Machine-learning estimates, not calculations

Task: estimate the ML-estimated r2SCAN+rVV10 result for Zr(0001) in contact with TiO2-terminated BaTiO<sub>3</sub>(001) (remark: this method failed a lab check: a work of adhesion's change between two substrates).
Answer: work of separation 3.29 J/m²

Q: What does ML-estimated r2SCAN+rVV10 give for Ru(0001) in contact with Zr-terminated SrZrO<sub>3</sub>(101) (remark: this method failed a lab check: a work of adhesion's change between two substrates)?
A: The work of separation is 1.61 J/m².

Q: What does ML-estimated r2SCAN+rVV10 give for F-43m BN(110) with a P-3m1 Ni<sub>2</sub>In<sub>3</sub>(0001) overlayer (remark: this method failed a lab check: work of separation)?
A: The work of separation is 0.86 J/m².

Task: estimate the ML-estimated r2SCAN+rVV10 result for F-43m NbFeSb(110) on P42/nmc HfO2(100).
Answer: work of separation 1.56 J/m²

Task: estimate the ML-estimated r2SCAN+rVV10 result for Fm-3m Rb2Se(111) on F-43m ZnS(110).
Answer: work of separation 0.21 J/m²

Q: What does ML-estimated r2SCAN+rVV10 give for P-3m1 MgAl2C2(0001) on R3m InSe(0001)?
A: The work of separation is 0.39 J/m².

Q: What does ML-estimated r2SCAN+rVV10 give for R-3 Y<sub>6</sub>WO<sub>12</sub>(01-12) with an Im-3m W(100) overlayer (remark: this method failed a lab check: work of separation)?
A: The work of separation is 2.34 J/m².

Task: estimate the ML-estimated r2SCAN+rVV10 result for I4<sub>1</sub>/a CaWO<sub>4</sub>(112) with a P6<sub>3</sub>/mmc AgCoO<sub>2</sub>(0001) overlayer.
Answer: work of separation 0.77 J/m²

Task: estimate the ML-estimated r2SCAN+rVV10 result for Ni(111) in contact with V-terminated V<sub>3</sub>Si(001) (remark: this method has passed no lab check, and failed one on pairs that react).
Answer: work of separation 4.31 J/m²

Task: estimate the ML-estimated r2SCAN+rVV10 result for Ru(0001) in contact with NbSi<sub>2</sub>(11−21) (remark: this method has passed no lab check, and failed one on pairs that react).
Answer: work of separation 5.11 J/m²

Q: What does ML-estimated r2SCAN+rVV10 give for P4<sub>2</sub>/mnm GeO<sub>2</sub>(100) with a P-6m2 TaN(10-10) overlayer (remark: this method failed a lab check: work of separation)?
A: The work of separation is 1.24 J/m².

Q: What does ML-estimated r2SCAN+rVV10 give for Pnma PbBr<sub>2</sub>(001) with a F-43m CdTe(111)A overlayer?
A: The work of separation is 0.33 J/m².

Q: What does ML-estimated r2SCAN+rVV10 give for Pm-3m Ni<sub>3</sub>Si(110) with an I4/mmm In(001) overlayer?
A: The work of separation is 3.18 J/m².

Task: estimate the ML-estimated r2SCAN+rVV10 result for P-3m1 BaMg<sub>2</sub>As<sub>2</sub>(0001) with a F-43m ZnS(110) overlayer.
Answer: work of separation 0.8 J/m²

Q: What does ML-estimated r2SCAN+rVV10 give for P-3m1 Ti2O(0001) on P21 HfZrO4(001) [ferroelectric hafnia (100)] (remark: this method failed a lab check: work of separation)?
A: The work of separation is 3.62 J/m².

Task: estimate the ML-estimated r2SCAN+rVV10 result for Pbcn Mo2C(101) on P63/mmc NbSe2(0001).
Answer: work of separation 2.39 J/m²

Q: What does ML-estimated r2SCAN+rVV10 give for Pm-3m ScPt<sub>3</sub>(100) with a Fm-3m Pd(100) overlayer?
A: The work of separation is 4.89 J/m².

Q: What does ML-estimated r2SCAN+rVV10 give for Fm-3m Rb<sub>2</sub>TeCl<sub>6</sub>(100) with a P-31m CaSb<sub>2</sub>O<sub>6</sub>(10-12) overlayer?
A: The work of separation is 0.34 J/m².

Task: estimate the ML-estimated r2SCAN+rVV10 result for I4<sub>1</sub>/amd YVO<sub>4</sub>(100) with a Fd-3m Bi<sub>2</sub>Ir<sub>2</sub>O<sub>7</sub>(111) overlayer (remark: this method failed a lab check: work of separation).
Answer: work of separation 1.46 J/m²

Q: What does ML-estimated r2SCAN+rVV10 give for Pbca PdSe<sub>2</sub>(001) with a Fm-3m Ag(110) overlayer (remark: this method failed a lab check: work of separation)?
A: The work of separation is 1.07 J/m².

Task: estimate the ML-estimated r2SCAN+rVV10 result for P6<sub>3</sub>/mmc RhTe(10-11) with a Fm-3m ScAs(100) overlayer.
Answer: work of separation 1.57 J/m²

Task: estimate the ML-estimated r2SCAN+rVV10 result for P4bm Ba<sub>2</sub>TiSi<sub>2</sub>O<sub>8</sub>(100) with a Pnma Ni<sub>3</sub>B(010) overlayer (remark: this method failed a lab check: work of separation).
Answer: work of separation 1.22 J/m²

Task: estimate the ML-estimated r2SCAN+rVV10 result for P4/mmm Ba<sub>2</sub>Nb<sub>5</sub>O<sub>9</sub>(001) with a P4/mmm CoPt(001) overlayer.
Answer: work of separation 1.95 J/m²

Task: estimate the ML-estimated r2SCAN+rVV10 result for I4<sub>1</sub>/amd LuVO<sub>4</sub>(110) with an I4/mcm Co<sub>2</sub>B(101) overlayer (remark: this method failed a lab check: work of separation).
Answer: work of separation 1.16 J/m²